A fitted model's guesses for real and hypothetical materials.

Task: estimate the ML-DFT-r2SCAN result for MnNi5Te (space group P4/mmm).
Answer: root-mean-square Fermi velocity 3.1 ×10⁵ m/s

Task: estimate the ML-DFT-r2SCAN result for PtSc₄Si₄ (space group C2/m).
Answer: crystal binding energy relative to isolated atoms 5.5 eV per atom

Q: What does ML-DFT-r2SCAN give for Ba₂CuMg₂P₃ (space group P6₃/mmc)?
A: The effective mass of holes in the c direction is 3 m_e.

Q: What does ML-DFT-r2SCAN give for Ba₂CaGe₂O₇ (space group P4̄2₁m)?
A: The mass-specific isochoric heat capacity at 298 K is 0.41 J/g·K.

Q: What does ML-r²SCAN+U give for BaFeMg₆O₈ (space group Pmmm)?
A: The gap to the next-higher conduction band in the same spin channel is 0.4 eV.

Q: What does ML-r²SCAN shifted to the HSE06 gap give for SrLa3MgAlO8 (space group Amm2)?
A: The zero-frequency electronic refractive index is 2.0.

Q: What does ML-DFT-r2SCAN give for Y12Co5S (space group Immm)?
A: The Θ_CW is 365 K.

Q: What does ML-DFT-r2SCAN give for NaSr3NbO6 (space group R-3c)?
A: The C13 is 56 GPa.

Q: What does ML-DFT-r2SCAN give for Ce₇Ga₄Na₂Ni (space group I4̄2m)?
A: The small-sphere absorption in water over the 700–1350 nm range is 4.8 μm²/μm³.

Task: estimate the ML-DFT-r2SCAN result for GaNiPdRe (space group I4/m).
Answer: interband ε_2 at 3 eV 18

Q: What does ML-DFT-r2SCAN give for C₁₂H₂₈BrN (space group I4̄)?
A: The lattice vibrational free energy at 200 K is 201 meV per atom.

Q: What does ML-DFT-r2SCAN give for KLi₂O₂Rb (space group P4/nmm) (at 300 K)?
A: The lattice contribution to the thermal conductivity is 2.8 W/m-K.

Q: What does ML-DFT-r2SCAN give for Ca₂LaZn₃ (space group Cmmm)?
A: The interband ε_2 at 1.25 eV is 21.

Q: What does ML-r²SCAN+rVV10 and r²SCAN give for Cs₂KNaTe₂ (space group P6₃/mmc)?
A: The h⁺ polaron eff. mass is 3.4 m_e.

Q: What does ML-r²SCAN+SOC give for CaSr2WN4 (space group Pbca)?
A: The conduction-band spin splitting is 0 meV.

Task: estimate the ML-DFT-r2SCAN result for Li₆S₃Se₆SiSn₂ (space group Cmc2₁).
Answer: lattice vibrational free energy at 600 K -132 meV per atom